Estimated by a model fitted to DFT

[surrogate HSE06] monoclinic HfO2, Si_Hf-Li_i pair (remark: shallow levels aren't counted): transition level below conduction band (0/-1) = 1.06 eV
[surrogate HSE06] zinc-blende GaAs, sulfur replacing an arsenic atom beside molybdenum replacing a gallium atom (remark: shallow levels aren't counted): transition level above valence band (+2/+1) = 0.34 eV
[estimated HSE06] α-GaN, S on N's site next to interstitial O: binding energy for all-neutral constituents = 0.73 eV
[ML-estimated HSE06] diamond cubic Si (Fd-3m), Cr at an interstitial site as a nearest neighbour of one Cu atom in an interstitial position: binding energy (positive if they attract) (Cr_i(+1) + Cu_i(+1) → Cr_i–Cu_i(+2)) = -0.09 eV
[ML-estimated HSE06] monoclinic ZrO2 (P21/c), Sb_Zr substitution beside Cu substituting for Zr: defect-pair binding energy for Cu_Zr(-3) + Sb_Zr(+1) → Cu_Zr–Sb_Zr(-2) = 0.89 eV
[ML-HSE06] 4H-SiC, substitutional F on the Si site adjacent to a vacancy left by a missing Si atom (remark: shallow levels aren't counted): ε(-2/-3) referenced to the valence band edge = 2.71 eV
[surrogate r2SCAN] litharge-type SnO, +5 state of diffusing Ta interstitials: migration barrier = 1.37 eV
[ML-predicted HSE06] A-La2O3, nearest-neighbor pair of Sc on the La site and Sb in place of one La atom: binding energy (attraction positive) for Sb_La(-2) + Sc_La(0) → Sb_La–Sc_La(-2) = 0.26 eV
[surrogate HSE06] HfZrO4 (Pc), nearest-neighbor pair of an extra, interstitial Na atom and a Sc_Hf substitution, an ordered alloy: stabilization energy of the pair in Sc_Hf(0) + Na_i(+1) → Sc_Hf–Na_i(+1) = 0.24 eV
[estimated r2SCAN] Ga2O3, +3 state of O-site N with an adjacent O vacancy, β-phase: migration energy = 1.91 eV
[ML-HSE06] wurtzite AlN, complex of Fe replacing an Al atom and substitutional Mg on the Al sublattice (remark: shallow levels aren't counted): location of ε(0/-1) above the valence band edge = 1.09 eV
[ML-estimated HSE06] zinc-blende ZnSe, nearest-neighbor pair of a F interstitial and C replacing a Se atom: neutral complex dissociation energy = 1.26 eV
[ML-estimated HSE06] α-Al2O3, complex of one Sc atom in place of a host Al atom and a single C atom replacing Al at nearest-neighbour separation: neutral binding energy = 0.61 eV
[surrogate r2SCAN] LiTaO3, Ru in interstitial configuration, q = 0, rhombohedral: diffusion barrier = 1.37 eV
[surrogate HSE06] wurtzite ZnO (P63mc), As on Zn's site next to C on O's site: binding energy (positive if they attract) (As_Zn(+1) + C_O(-1) → As_Zn–C_O(0)) = 1.92 eV
[ML-estimated HSE06] cubic BAs (F-43m), complex of substitutional La on the B sublattice and the As vacancy: binding energy associated with La_B(0) + v_As(-1) → La_B–v_As(-1) = 2.51 eV